Machine-learning estimates, not calculations

At the ML-predicted r2SCAN+rVV10 level, K (110) covered by Pd (110) shows a work of interfacial separation of 1.5 J/m^2.